- tetragonal Ca3 In1 Te4 (P4/mmm): ML-r2SCAN+rVV10 absorption of a small sphere in water (700 to 1350 nm) 6.71 μm²/μm³
- CaSrMg2Ge2 (P-3m1): ML-DFT (r2SCAN) mean interband ε2 from 800 to 2500 nm 4.5
- orthorhombic Cu1 Ga1 Ir6 Ta1 Zr1 (Immm): ML-DFT (r2SCAN) plasmonic quality −ε1/ε2 at 633 nm 0.00
- orthorhombic Fe2 Ga8 Rh1 Sc10 (Cmmm): ML-DFT (r2SCAN) resistivity times mean free path 26.2 ×10⁻¹⁶ Ω m²
- triclinic Ag3 Au6 In1 Sc6 Tc3 (P-1): ML-DFT (r2SCAN) Young's modulus 124 GPa
- orthorhombic B4 Nb1 Th1 (Cmmm), point defect V_{Nb}×, under niobium-rich conditions: ML-DFT (r2SCAN) unrelaxed formation energy 4.14 eV
- triclinic C₈H₁₀Mn₄O₄Se (P-1): ML-r2SCAN+rVV10 shifted to the HSE06 gap refractive index at long wavelengths 1.88
- rhombohedral Ag2 Nb4 O11 (R-3c), point defect V_{Ag}×, under silver-rich conditions: ML-DFT (r2SCAN) unrelaxed formation energy 1.43 eV
- tetragonal Ba1 Ir1 Ru1 Si2 (I-4m2): ML-DFT (r2SCAN) elastic constant (C33) 74 GPa
- tetragonal Fe1 Si1 Zn1 (P4/nmm): ML-DFT (r2SCAN) least unscreened plasma energy over polarisations 2.16 eV
- orthorhombic Al1 Be2 Na1 Te4 (Pmn2₁): ML-r2SCAN+rVV10 estimated least direct gap 2.42 eV
- hexagonal Al3 Gd1 Si3 (P6₃/mmc): ML-DFT (r2SCAN) reflectance (650 nm) 48.1 %